Estimated by a model fitted to DFT

Compound  Symmetry  System  Theory  Result
monoclinic HfO2  P2_1/c, monoclinic  F_O–Nb_Hf  ML-estimated HSE06  Eb (F_O[+] + Nb_Hf[0] ⇌ (F_O–Nb_Hf)[+], positive if bound) 0.04 eV
alpha-quartz SiO2  P3_221, trigonal  Sc_Si–Na_i  surrogate HSE06  Eb (Sc_Si[-] + Na_i[-] ⇌ (Sc_Si–Na_i)[2-], positive if bound) 0.07 eV